Estimates, from a fitted model

Columns: ML-estimated band gap energy [eV]; ML-estimated bulk modulus [GPa]; ML-estimated point of fusion [K]; ML-estimated volume per atom [Å³/atom]; ML-estimated polycrystalline shear modulus [GPa]
RbMnAs$_{0.1}$P$_{0.9}$, 1.1 28.4 1224 25.3 19.2
Zn$_{2}$Sb$_{0.97}$Se$_{0.03}$N$_{3}$ [P6$_{3}$mc], 1.7 136 1503 13.04 68
Sr$_{3}$Cs$_{2}$As$_{4}$O$_{14}$, 4.7 45.2 1347 17.27 24.0
CdEu$_{2}$SrSiSe$_{7}$, 1.8 45.1 1339 26.7 20.5
InScSe$_{3}$, 1.5 35.4 1313 25.9 18.4
Cu$_{2}$GeS$_{2.18}$Se$_{0.82}$, 1.5 75 1031 19.36 29.2
Lu0.73Ho0.27VO4, 3.7 141 2005 13.01 54
CrErPr$_{2}$O$_{6}$, 3.0 167 2662 12.97 85